non-crystalline Sb43Te33Se24 by ML-r2SCAN+rVV10 (remark: a learned potential made the glass) → formation energy -0.06 eV/atom
Ti4C3 in Pnma, (001) surface by ML-r²SCAN → work function 3.55 eV
interface of AlAs0.375P0.625 with InP on ZnSe(110) by ML-HSE06 + SOC (remark: this method failed a lab check) → electron barrier from the first layer into the second -0.09 eV
La4Sc8Ru3Pt2Rh4 in R-3m by ML-r²SCAN → shear modulus 34.0 GPa
In0.25Ga0.75As/Al0.5625Ga0.4375As0.5Sb0.5 on GaAs(110) by ML-HSE06 + SOC (remark: this method failed a lab check) → hole barrier from the first layer into the second -0.30 eV
interface of AlAs with In0.5Ga0.5As0.3125P0.6875 on GaAs(001) by ML-HSE06 + SOC (remark: this method failed a lab check) → electron barrier from the first layer into the second -0.12 eV
Fe2Ni5Zn in I4/mmm, tetragonal by ML-r²SCAN → formation energy -0.12 eV/atom
Zn5SeS4 in I-4m2, tetragonal by ML-r²SCAN → static dielectric constant 8.8
CaF2(111) grown on BaO2(110) by ML-r2SCAN+rVV10 with HSE06 band edges → valence offset (film less substrate) -4.41 eV
Bi2PS2 in C2/m, monoclinic by ML-r2SCAN+rVV10 → mean lattice thermal conductivity with one isotope of each element at 300 K by the Boltzmann equation in r2SCAN 2.16 W/(m K)
CdGaAsS in P2/c, As vacancy by ML-DD-RSH-CAM (remark: further charges may be stable) → transition level above valence band (0/-1) 1.20 eV
non-crystalline Sc0.75Si0.25O1.162N0.309 by ML-r²SCAN (remark: a learned potential made the glass) → predicted gap with tail states 3.22 eV